These calculated values have been blurred a little, so none is exact

approximate HSE06 gives one N atom in an interstitial position directly beside Y at a site normally held by Al in wurtzite AlN [P63mc] a location of ε(0/-1) above the valence band edge of 2.51 eV.